Estimated by a model fitted to DFT

monoclinic HfO2 (P21/c), nearest-neighbour configuration of substitutional Mo on the Hf site and the H_i defect; ML-HSE06 (remark: shallow levels aren't counted); ε(+1/0) referenced to the valence band edge 3.89 eV
wurtzite GaN (P63mc), Sc_Ga-N_i pair; surrogate HSE06 (remark: shallow levels aren't counted); position of the 0/-1 level above the VBM 2.44 eV
zinc-blende GaAs, Zr substituting for Ga and the Te-on-As substitution side by side; ML-HSE06 (remark: shallow levels aren't counted); transition level for +2/0 relative to the VBM 1.2 eV
β-Ga2O3 (C2/m), substitutional C on the O sublattice next to Te at an O site; surrogate HSE06 (remark: shallow levels aren't counted); E(+2/0) − E_VBM 2.23 eV
hexagonal La2O3, Ge_La-Ni_i complex; ML-HSE06 (remark: shallow levels aren't counted); +1/-1 charge-state transition energy above the VBM 3.4 eV
fluorite CeO2, Na_Ce-Co_i complex; ML-HSE06 (remark: shallow levels aren't counted); thermodynamic -2/-3 level above the valence band 3.51 eV
fluorite CaF2, complex of substitutional Mg on the Ca sublattice and a Mo_Ca substitution; ML-HSE06 (remark: shallow levels aren't counted); -2/-3 charge-state transition energy above the VBM 9.41 eV
HfZrO4 (Pc), B occupying one Hf site directly beside the Ga_Zr substitutional defect, an ordered alloy; ML-HSE06 (remark: shallow levels aren't counted); transition level above valence band (-2/-4) 5.3 eV
alpha-Al2O3 (R-3c), Mo_Al-Si_Al complex; ML-predicted HSE06 (remark: shallow levels aren't counted); transition level above valence band (-1/-2) 7.01 eV
c-In2O3, substitutional K on the In site paired with H at an interstitial site at nearest-neighbour distance; estimated HSE06 (remark: shallow levels aren't counted); +1/0 thermodynamic level (from VBM) 0.64 eV
litharge-type SnO, Ga_Sn-Zr_Sn pair; ML-HSE06 (remark: shallow levels aren't counted); ε(+1/0) referenced to the valence band edge 0.15 eV
quartz-type GeO2, Hf on Ge's site next to W on Ge's site; ML-HSE06 (remark: shallow levels aren't counted); E(+2/+1) − E_VBM 2.86 eV
cubic Sc2O3 (Ia-3), Cl_O-F_O pair; ML-HSE06 (remark: shallow levels aren't counted); +4/+2 ionization level above the VBM 0.05 eV
3C-SiC, Ge_C substitutional defect paired with an interstitial Be atom at nearest-neighbour distance; ML-predicted HSE06 (remark: shallow levels aren't counted); transition level above valence band (+2/0) 2.12 eV
diamond cubic Si (Fd-3m), nearest-neighbour pair of the Pd_Si substitutional defect and Ag on the Si sublattice; ML-predicted HSE06 (remark: shallow levels aren't counted); location of ε(0/-1) above the valence band edge 0.62 eV
anatase (TiO2), Ca_Ti-Mg_Ti complex; estimated HSE06 (remark: shallow levels aren't counted); -2/-4 level, VBM-referenced 1.64 eV